Rough figures, taken from calculations and perturbed at random.

Estimated energy of the highest-lying transition state in which the impurity atom moves for v_Zr-mediated Sn_Zr diffusion in zirconia (ZrO2) (P2_1/c, #14, monoclinic, 4- charge state) (approximate HSE06): about 2.51 eV.
The entry for Ga migration by the vacancy mechanism in ZnS (F-43m, zinc-blende, on Zn's site, paired with a vacancy of Zn, charge -1) records the approximate r2SCAN energy of the highest-lying transition state in which the impurity atom moves as 1.65 eV.
In approximate HSE06, the energy of the highest-lying transition state in which the impurity atom moves associated with v_Ti-mediated Al_Ti diffusion in titanium dioxide (TiO2) (I4_1/amd, #141, anatase, 5- charge state) (remark: The guest and the vacancy have formal charges of one sign, so they may repel, and be kept together only by the definition) is about 2.3 eV.
If approximate r2SCAN is used for v_Rh-mediated Au_Rh diffusion in rhodium (Rh), the resulting energy of the highest-lying transition state in which the impurity atom moves is about 0.7 eV.
Using approximate r2SCAN, we find that the energy of the highest-lying transition state in which the impurity atom moves for v_Ni-mediated Pd_Ni diffusion in nickel (Ni) is 1.69 eV.
Next is Ca migration by the vacancy mechanism in CdTe (F-43m, zinc-blende, on Cd's site, paired with a vacancy of Cd, charge -2), where approximate r2SCAN puts the energy of the highest-lying transition state in which the impurity atom moves at about 0.2 eV.
In the case of v_Ga-mediated Hf_Ga diffusion in gallium oxide (Ga2O3) (C2/m, #12, β-phase, 2- charge state) (remark: r2SCAN's barrier changed by -0.35 eV from the smaller supercell to the larger, so it may not be converged in the cell's size), the energy of the highest-lying transition state in which the impurity atom moves from approximate r2SCAN is about 2.65 eV.
Applied to v_Al-mediated Be_Al diffusion in alumina (Al2O3) (R-3c, #167, corundum, 4- charge state) (remark: The guest and the vacancy have formal charges of one sign, so they may repel, and be kept together only by the definition), approximate HSE06 gives the energy of the highest-lying transition state in which the impurity atom moves as 1.1 eV.
Property: energy of the highest-lying transition state in which the impurity atom moves; system: v_N-mediated C_N diffusion in titanium nitride (TiN); approximate r2SCAN value: 4.69 eV.
For v_Ga-mediated Mg_Ga diffusion in gallium arsenide (GaAs) (4- charge state) (remark: The guest and the vacancy have formal charges of one sign, so they may repel, and be kept together only by the definition; In r2SCAN a form with the empty site further from the guest, or the host further rearranged, lies up to 0.2 eV below the lowest compact form; The r2SCAN search in 216 sites also met a path whose top is at only about 1.8 eV), the energy of the highest-lying transition state in which the impurity atom moves at the approximate r2SCAN level of theory is about 0.79 eV.
For v_Ti-mediated Cr_Ti diffusion in titanium carbide (TiC) (Fm-3m, #225, rock-salt) (remark: The search reached its limit of time before it had tried every likely hop, so a lower path is likelier than usual; The C atoms round a vacancy of Ti can bond to each other in many ways, of which a search meets only some), the energy of the highest-lying transition state in which the impurity atom moves expected from approximate r2SCAN is about 6.6 eV.
